Q: What does ML-r2SCAN with HSE06's shift give for amorphous Hf47La29Sr24 oxide (remark: a learned potential made the glass; this method failed a lab check)?
A: The estimated Tauc optical gap is 5.37 eV.

Q: What does ML-HSE06 give for BHMg2O2S2 in P21, #4?
A: The high-frequency dielectric constant ε∞ is 3.09.

Task: estimate the ML-r2SCAN result for AuP4Pd5 in I4/mmm, #139.
Answer: ωp 4.74 eV

Task: estimate the ML-r2SCAN result for Ge5S28Y12 in P1, #1.
Answer: compression modulus 67 GPa

Task: estimate the ML model of a dielectric-dependent hybrid + SOC result for the KNbO3/YLuO3 interface grown on Sr0.5Pb0.5Hf0.75Ti0.25O3(001) (remark: this method failed a lab check).
Answer: conduction band lineup (YLuO3 measured from KNbO3) 3.73 eV

Q: What does ML-r2SCAN+rVV10 give for the (011) Mo2O5Sn surface in P-1, #2?
A: The surface energy is 0.87 J m⁻².

Q: What does ML-r2SCAN give for Ge2Ni2Y in I4/mmm, #139?
A: The formation energy per atom is -0.72 eV/atom.

Task: estimate the ML-r2SCAN result for the Nb3Te/AlAs(001) interface.
Answer: interfacial energy per unit area (γ_int) 0.76 J m⁻²

Task: estimate the ML-r2SCAN result for an amorphous SiO2/HfO2 stack with an oxide layer whose cations are 75% terbium and 25% zirconium (remark: a learned potential made the glass; this method failed a lab check; the HfO2 is largely crystalline).
Answer: ΔVT -0.332 V

Q: What does ML-PBEsol give for AlBaIrN17Ti15 in P42/mmc, #131?
A: The compression modulus is 245 GPa.

Task: estimate the ML-r2SCAN with HSE06 band edges result for the GdSi2/AlN(10-10) interface (remark: this method failed a lab check; 4f levels left out).
Answer: n-type Schottky barrier height 2.45 eV

Q: What does ML-r2SCAN+rVV10 give for Li2O(111) with an Au(001) overlayer (remark: this method failed a lab check)?
A: The work of separation W_sep is 0.73 J m⁻².